Estimates, from a fitted model

# ML-estimated volume modulus [GPa]; ML-estimated thermal conductivity [W/m·K]; ML-estimated hardness [HV]; ML-estimated melting temperature T_m [kelvins]; ML-estimated Young modulus [GPa]
Nb6F4O2 (P21/c, #14) is 152, 9.1, 800, 1600, 182
Zn0.76Fe0.24Se is 60, 4.04, 190, 1500, 68
Mn2ZnBe3F12 is 72, 2.45, 340, 970, 81
Ce2S is 53, 5.1, 220, 1900, 82
IO2SbSr is 39.5, 1.20, 200, 1200, 49.9
Ti2VO9 is 40.5, 2.63, 450, 890, 64
Ag10Se19 (P42/n, #86) is 49.6, 3.56, 120, 790, 39.5
Mn2IrSi is 193, 8.9, 900, 1800, 232
HgAs2C2 is 22.4, 5.9, 340, 640, 32.8
Sm2Ni1.9107Co0.0193Cd is 71, 14.5, 360, 1100, 79
Ni5B4 is 227, 22.2, 1300, 1400, 267
AgC3 is 61, 15.0, 707, 1100, 83
Ce2SeNi9 is 143, 7.1, 480, 1600, 169
KSeH (P4/nmm) is 14.0, 2.04, 72, 580, 17.5
Ir3Ge (Cmcm, #63) is 299, 6.6, 800, 1800, 278
CeNb2Pd2S9 is 56, 2.59, 310, 1300, 65
ZrHfNiC (P63/mmc, #194) is 167, 18.9, 800, 2200, 209
Nd3Cr3N is 72, 2.18, 380, 1400, 79
Mn4Ge2O7(OH)2 is 92, 3.41, 507, 1400, 97
Li2MgF4 is 68, 5.7, 240, 1100, 92
EuYO3 is 146, 4.54, 900, 2500, 178
SrFAg0.3Bi1.7S3 is 50.1, 0.64, 140, 1200, 59
Fe2Si0.935O4.408F1.53H0.47 is 117, 4.40, 794, 1200, 148
TbGaGe4 (P6/mmm, #191) is 75, 14.1, 370, 940, 94